Neural-network predictions for real and hypothetical materials (not first-principles results)

| Crystal | Symmetry | Theory | Result |
|---|---|---|---|
| Ba2Li3Ca3P7 | P1 | ML-r2SCAN+rVV10 and r2SCAN | total IR intensity 5411 km/mol |
| BaO8Ta4 | P-6m2 | ML-r2SCAN | lowest plasma frequency ω_p 0.46 eV |
| Pt4W3 | R-3m | ML-r2SCAN | imaginary part of the dielectric constant due to interband transitions at 0.5 eV 113 |
| BaSrBe4Sb2N2 | P4/mmm | ML-r2SCAN+rVV10 | solar absorptance α_s (opaque) 70.1 % |
| S4Sb5Si | I4/m | ML-r2SCAN+rVV10 | light transmittance τ_v of a 10 nm layer 22.0 % |
| Ag2Cl6PbSn | R3 | ML-r2SCAN shifted to the HSE06 gap+SOC | α_direct at λ = 589 nm 0.0 per μm |
| AgCuRh2 | P4/mmm | ML-r2SCAN | elastic tensor component C13 156 GPa |
| Mo3Ta3W2 | Pmmm | ML-r2SCAN | elastic tensor component C33 414 GPa |
| Ca2MoNpO6 | C2/m | ML-r2SCAN+U | valence-band separation E_v1 − E_v2 within the VBM spin channel 0.188 eV |
| Al4NiPdRu2 | R-3m | ML-r2SCAN | ρ × λ (worst axis) 16.1 ×10⁻¹⁶ Ω m² |
| Ca4Pd2Al3 | C2/m | ML-r2SCAN | L* value 82.4 |
| Mo3W2 | I4/mmm | ML-r2SCAN | imaginary part of the dielectric constant due to interband transitions at 1 eV 19.9 |